Surrogate-model predictions

{"formula": "rhombohedral iridium trifluoride (0001) deposited on tetragonal SrAu₂O₄ (110)", "xc": "ML-r²SCAN+rVV10", "work of separation per unit area [J m-2]": 2.16}
{"formula": "Pm-3m TlCl(100) on I4/mmm Ca4Bi2O(001)", "xc": "ML-r²SCAN+rVV10", "work of separation per unit area [J m-2]": 0.43}
{"formula": "A15 Nb₃Te (110) deposited on cubic copper(I) chloride (110)", "xc": "ML-r²SCAN+rVV10", "remark": "this method failed a lab check: work of separation", "work of separation per unit area [J m-2]": 2.6}
{"formula": "tetragonal dicobalt boride (101) deposited on rhombohedral thallium bismuth sulfide (10-14)", "xc": "ML-r²SCAN+rVV10", "remark": "this method failed a lab check: work of separation", "work of separation per unit area [J m-2]": 1.88}
{"formula": "rhombohedral KPrO₂ (0001) deposited on rhombohedral bismuth telluride (0001)", "xc": "ML-r²SCAN+rVV10", "work of separation per unit area [J m-2]": 0.36}
{"formula": "Pm-3m YMg(110) on P21/m PbTi3O7(100)", "xc": "ML-r²SCAN+rVV10", "remark": "this method failed a lab check: work of separation", "work of separation per unit area [J m-2]": 2.99}
{"formula": "hexagonal gallium nitride (10-10) deposited on half-Heusler yttrium platinum antimonide (110)", "xc": "ML-r²SCAN+rVV10", "work of separation per unit area [J m-2]": 1.43}
{"formula": "cubic Laves phase ZrW₂ (100) deposited on rock-salt cadmium oxide (100)", "xc": "ML-r²SCAN+rVV10", "remark": "this method failed a lab check: work of separation", "work of separation per unit area [J m-2]": 3.19}
{"formula": "L12 NbRh₃ (100) deposited on tetragonal TiAlN₂ (001) [rock salt (100)]", "xc": "ML-r²SCAN+rVV10", "work of separation per unit area [J m-2]": 3.49}
{"formula": "P63/mmc Tb(10-10) on Pm-3m SrTiO3(110)", "xc": "ML-r²SCAN+rVV10", "remark": "this method failed a lab check: work of separation", "work of separation per unit area [J m-2]": 2.21}
{"formula": "tetragonal Zr₃Te (110) deposited on fcc platinum (100)", "xc": "ML-r²SCAN+rVV10", "work of separation per unit area [J m-2]": 6.19}
{"formula": "orthorhombic Ta₅B₆ (010) deposited on cubic iron rhodium (110)", "xc": "ML-r²SCAN+rVV10", "work of separation per unit area [J m-2]": 5.12}